Surrogate-model predictions

wurtzite AlN (P63mc), As at a site normally held by N adjacent to the Be-on-Al substitution
functional: ML-predicted HSE06
binding energy (positive if they attract) (As_N(+1) + Be_Al(0) → As_N–Be_Al(+1)): 2.21 eV

germanium, single Li interstitial next to interstitial H
functional: estimated HSE06
equilibrium binding energy at the conduction band's bottom: 0.92 eV

β-Ga2O3, first-neighbour pair formed by substitutional Sn on the Ga site and the Re_Ga substitutional defect
functional: estimated HSE06
neutral complex dissociation energy: -0.01 eV

polar orthorhombic HfO2, W substituting for Hf immediately neighbouring P substituting for Hf
functional: ML-HSE06
reaction energy gain for P_Hf(-1) + W_Hf(0) → P_Hf–W_Hf(-1): 0.3 eV